## amorphous Te38Pb23Ti22Ge17 oxide
ML-r2SCAN+rVV10 results
remark: a learned potential made the glass
mean bond length: 2.091 Å

## amorphous 56.2Nb2O5–43.8SiO2 (mol%)
ML-r2SCAN+rVV10 results
remark: a learned potential made the glass
mean bond length: 1.866 Å

## amorphous 88.7Ta2O5–11.3TeO2 (mol%)
ML-r2SCAN+rVV10 results
remark: a learned potential made the glass
mean bond length: 1.955 Å

## amorphous Si69Zr31 oxynitride with 49% N
ML-r2SCAN+rVV10 results
remark: a learned potential made the glass
mean bond length: 1.880 Å

## a-Bi0.51Si0.49O0.749N0.664
ML-r2SCAN+rVV10 results
remark: a learned potential made the glass
mean bond length: 2.092 Å

## amorphous 65.8SiO2–20.8La2O3–13.4Na2O (mol%)
ML-r2SCAN+rVV10 results
remark: a learned potential made the glass
mean bond length: 2.162 Å

## amorphous 46B2O3–27.7SrO–26.3SiO2 (mol%)
ML-r2SCAN+rVV10 results
remark: a learned potential made the glass
mean bond length: 1.841 Å

## amorphous 20.1Y2O3–37.7BaO–32.5ZrO2–9.7Al2O3 (mol%)
ML-r2SCAN+rVV10 results
remark: a learned potential made the glass
mean bond length: 2.357 Å

## a-Sb44Ge28S28
ML-r2SCAN+rVV10 results
remark: a learned potential made the glass
mean bond length: 2.607 Å

## amorphous Si52Hf42B6 oxide
ML-r2SCAN+rVV10 results
remark: a learned potential made the glass
mean bond length: 1.851 Å

## amorphous Te46Ca37Fe17 oxide
ML-r2SCAN+rVV10 results
remark: a learned potential made the glass
mean bond length: 2.173 Å

## amorphous Si$_{0.95}$B$_{0.05}$O$_{x}$N$_{y}$ (N/(N+O) = 0.38)
ML-r2SCAN+rVV10 results
remark: a learned potential made the glass
mean bond length: 1.663 Å

## amorphous 30.7Ta2O5–39.2HfO2–30.1BaO (mol%)
ML-r2SCAN+rVV10 results
remark: a learned potential made the glass
mean bond length: 2.263 Å

## a-Ba0.74Zr0.26O0.504N0.504
ML-r2SCAN+rVV10 results
remark: a learned potential made the glass
mean bond length: 2.675 Å

## amorphous 46.8SiO2–46.8HfO2–6.4Na2O (mol%)
ML-r2SCAN+rVV10 results
remark: a learned potential made the glass
mean bond length: 1.977 Å

## Co82Y12Si6 amorphous alloy
ML-DFT (r2SCAN) results
remark: a learned potential made the glass
mean bond length: 2.635 Å

## amorphous N40Si35Zr25 oxide
ML-r2SCAN+rVV10 results
remark: a learned potential made the glass
mean bond length: 1.800 Å

## amorphous Fe69Ta31 oxide
ML-r2SCAN+rVV10 results
remark: a learned potential made the glass
mean bond length: 2.003 Å

## amorphous In18S40Ge42
ML-r2SCAN+rVV10 results
remark: a learned potential made the glass
mean bond length: 2.503 Å

## a-Ge46In26Se28
ML-r2SCAN+rVV10 results
remark: a learned potential made the glass
mean bond length: 2.604 Å

## a-Ge36Mg32Ga13Se19
ML-r2SCAN+rVV10 results
remark: a learned potential made the glass
mean bond length: 2.571 Å

## a-Ge41Sb16Te13Se30
ML-r2SCAN+rVV10 results
remark: a learned potential made the glass
mean bond length: 2.591 Å

## amorphous 37La2O3–35B2O3–28P2O5 (mol%)
ML-r2SCAN+rVV10 results
remark: a learned potential made the glass
mean bond length: 2.062 Å

## Fe32Co36B17Zr15 amorphous alloy
ML-DFT (r2SCAN) results
remark: a learned potential made the glass
mean bond length: 2.559 Å

## a-In17Se10S73
ML-r2SCAN+rVV10 results
remark: a learned potential made the glass
mean bond length: 2.390 Å

## amorphous Zr46Ni33In21 oxide
ML-r2SCAN+rVV10 results
remark: a learned potential made the glass
mean bond length: 2.130 Å

## a-Si0.61Ca0.39O0.691N0.613
ML-r2SCAN+rVV10 results
remark: a learned potential made the glass
mean bond length: 2.066 Å

## Cu48B23Si15Co14 amorphous alloy
ML-DFT (r2SCAN) results
remark: a learned potential made the glass
mean bond length: 2.419 Å

## amorphous 83SnO2–17ZnO (mol%)
ML-r2SCAN+rVV10 results
remark: a learned potential made the glass
mean bond length: 2.058 Å

## amorphous 53.8Nb2O5–46.2MgO (mol%)
ML-r2SCAN+rVV10 results
remark: a learned potential made the glass
mean bond length: 1.983 Å

## amorphous 40SiO2–35MgO–13.1K2O–11.9B2O3 (mol%)
ML-r2SCAN+rVV10 results
remark: a learned potential made the glass
mean bond length: 2.119 Å

## amorphous 41.8Al2O3–35.5MgO–22.7SiO2 (mol%)
ML-r2SCAN+rVV10 results
remark: a learned potential made the glass
mean bond length: 1.834 Å